{"compound": "InxAl1−xP (x = 0.875)/GaAs grown on ZnS0.1875Se0.8125(110)", "method": "ML-HSE06 with spin–orbit coupling", "remark": "this method failed a lab check", "hole barrier from the first layer into the second [eV]": -0.36}
{"compound": "Si1−xGex (x = 0.125)/Si grown on GaAs(001)", "method": "ML-HSE06 with spin–orbit coupling", "remark": "this method failed a lab check", "hole barrier from the first layer into the second [eV]": 0.07}
{"compound": "HgxMg1−xTe (x = 0.25)/ZnxCd1−xTe (x = 0.5) grown on CdTe(001)", "method": "ML-HSE06 with spin–orbit coupling", "remark": "this method failed a lab check", "hole barrier from the first layer into the second [eV]": -0.42}
{"compound": "In0.625Ga0.375As0.8125P0.1875/Al0.0625Ga0.9375As0.1875Sb0.8125 grown on GaAs(110)", "method": "ML-HSE06 with spin–orbit coupling", "remark": "this method failed a lab check", "hole barrier from the first layer into the second [eV]": -0.79}
{"compound": "Al0.4375Ga0.5625As0.75P0.25/Al0.8125Ga0.1875As0.8125P0.1875 grown on GaAs(110)", "method": "ML-HSE06 with spin–orbit coupling", "remark": "this method failed a lab check", "hole barrier from the first layer into the second [eV]": 0.21}
{"compound": "In0.1875Al0.75Ga0.0625N/AlN grown on In0.0625Al0.9375N(0001)", "method": "ML-HSE06 with spin–orbit coupling", "remark": "this method failed a lab check", "hole barrier from the first layer into the second [eV]": 0.43}
{"compound": "InxGa1−xAs (x = 0.1875)/CdxMg1−xS (x = 0.1875) grown on GaAs(110)", "method": "ML-HSE06 with spin–orbit coupling", "remark": "this method failed a lab check", "hole barrier from the first layer into the second [eV]": 2.38}
{"compound": "GaP1−xSbx (x = 0.625)/InxAl1−xAs (x = 0.0625) grown on GaAs0.0625P0.9375(110)", "method": "ML-HSE06 with spin–orbit coupling", "remark": "this method failed a lab check", "hole barrier from the first layer into the second [eV]": 1.23}
{"compound": "GaAs1−xSbx (x = 0.75)/AlAs1−xPx (x = 0.75) grown on GaAs(001)", "method": "ML-HSE06 with spin–orbit coupling", "remark": "this method failed a lab check", "hole barrier from the first layer into the second [eV]": 1.73}
{"compound": "In0.0625Al0.5Ga0.4375N/AlN grown on AlN(10−10)", "method": "ML-HSE06 with spin–orbit coupling", "remark": "this method failed a lab check", "hole barrier from the first layer into the second [eV]": 0.62}
{"compound": "Si0.6875Ge0.1875Sn0.125/Si grown on Si0.03Ge0.97(001)", "method": "ML-HSE06 with spin–orbit coupling", "remark": "this method failed a lab check", "hole barrier from the first layer into the second [eV]": 0.19}
{"compound": "In0.25Ga0.75As0.6875Sb0.3125/In0.25Ga0.75As on InP(001)", "method": "ML-HSE06 with spin–orbit coupling", "remark": "this method failed a lab check", "hole barrier from the first layer into the second [eV]": 0.23}
{"compound": "In0.125Al0.5625Ga0.3125N/In0.375Al0.5Ga0.125N on ZnO(0001)", "method": "ML-HSE06 with spin–orbit coupling", "remark": "this method failed a lab check", "hole barrier from the first layer into the second [eV]": -0.31}
{"compound": "In0.5625Al0.4375As0.3125Sb0.6875/InxAl1−xAs (x = 0.9375) grown on InP(001)", "method": "ML-HSE06 with spin–orbit coupling", "remark": "this method failed a lab check", "hole barrier from the first layer into the second [eV]": 0.53}
{"compound": "Al0.1875Ga0.8125As/In0.375Al0.25Ga0.375As on InP(001)", "method": "ML-HSE06 with spin–orbit coupling", "remark": "this method failed a lab check", "hole barrier from the first layer into the second [eV]": 0.17}
{"compound": "AlAs1−xPx (x = 0.125)/AlP1−xSbx (x = 0.3125) grown on GaAs(110)", "method": "ML-HSE06 with spin–orbit coupling", "remark": "this method failed a lab check", "hole barrier from the first layer into the second [eV]": -0.45}
{"compound": "In0.0625Al0.625Ga0.3125As/ZnSe0.25Te0.75 on GaAs(110)", "method": "ML-HSE06 with spin–orbit coupling", "remark": "this method failed a lab check", "hole barrier from the first layer into the second [eV]": -0.37}
{"compound": "ZnxCd1−xSe (x = 0.6875)/GaAs1−xSbx (x = 0.625) grown on MgSe0.5625Te0.4375(110)", "method": "ML-HSE06 with spin–orbit coupling", "remark": "this method failed a lab check", "hole barrier from the first layer into the second [eV]": -1.24}
{"compound": "InxGa1−xSb (x = 0.0625)/Al0.0625Ga0.9375P0.125Sb0.875 grown on InP(001)", "method": "ML-HSE06 with spin–orbit coupling", "remark": "this method failed a lab check", "hole barrier from the first layer into the second [eV]": 0.20}
{"compound": "In0.125Al0.0625Ga0.8125As/Cd0.9375Mg0.0625S0.3125Se0.6875 grown on Al0.5Ga0.5As0.75Sb0.25(001)", "method": "ML-HSE06 with spin–orbit coupling", "remark": "this method failed a lab check", "hole barrier from the first layer into the second [eV]": 0.92}
{"compound": "AlxGa1−xAs (x = 0.1875)/Zn0.9375Cd0.0625S0.8125Te0.1875 grown on GaAs(001)", "method": "ML-HSE06 with spin–orbit coupling", "remark": "this method failed a lab check", "hole barrier from the first layer into the second [eV]": 0.74}
{"compound": "InxGa1−xAs (x = 0.375)/MgS grown on GaAs(001)", "method": "ML-HSE06 with spin–orbit coupling", "remark": "this method failed a lab check", "hole barrier from the first layer into the second [eV]": 2.54}
{"compound": "Hg0.0625Cd0.1875Mg0.75Se/AlxGa1−xSb (x = 0.4375) grown on InAs0.5625P0.4375(001)", "method": "ML-HSE06 with spin–orbit coupling", "remark": "this method failed a lab check", "hole barrier from the first layer into the second [eV]": -2.01}
{"compound": "InxGa1−xSb (x = 0.4375)/In0.375Ga0.625As0.8125Sb0.1875 grown on GaSb(001)", "method": "ML-HSE06 with spin–orbit coupling", "remark": "this method failed a lab check", "hole barrier from the first layer into the second [eV]": 0.39}
{"compound": "AlxGa1−xN (x = 0.5625)/ZnO grown on GaN(0001)", "method": "ML-HSE06 with spin–orbit coupling", "remark": "this method failed a lab check", "hole barrier from the first layer into the second [eV]": -0.43}
{"compound": "Ge/InxAl1−xAs (x = 0.25) grown on AlAs(001)", "method": "ML-HSE06 with spin–orbit coupling", "remark": "this method failed a lab check", "hole barrier from the first layer into the second [eV]": 0.93}
{"compound": "InxAl1−xSb (x = 0.1875)/InxAl1−xAs (x = 0.8125) grown on InAs(110)", "method": "ML-HSE06 with spin–orbit coupling", "remark": "this method failed a lab check", "hole barrier from the first layer into the second [eV]": 0.49}
{"compound": "In0.125Ga0.875N/ZnO on ZnO(0001)", "method": "ML-HSE06 with spin–orbit coupling", "remark": "this method failed a lab check", "hole barrier from the first layer into the second [eV]": 0.06}
{"compound": "GaAs/GaP0.6875Sb0.3125 on Ge(001)", "method": "ML-HSE06 with spin–orbit coupling", "remark": "this method failed a lab check", "hole barrier from the first layer into the second [eV]": -0.16}
{"compound": "In0.5Ga0.5Sb/In0.4375Al0.5625As0.75Sb0.25 on InAs(001)", "method": "ML-HSE06 with spin–orbit coupling", "remark": "this method failed a lab check", "hole barrier from the first layer into the second [eV]": 0.75}
{"compound": "AlxGa1−xAs (x = 0.9375)/AlP1−xSbx (x = 0.5625) grown on GaAs(001)", "method": "ML-HSE06 with spin–orbit coupling", "remark": "this method failed a lab check", "hole barrier from the first layer into the second [eV]": -0.75}
{"compound": "CdSe/AlxGa1−xSb (x = 0.4375) grown on Zn0.125Cd0.875Se(001)", "method": "ML-HSE06 with spin–orbit coupling", "remark": "this method failed a lab check", "hole barrier from the first layer into the second [eV]": -1.36}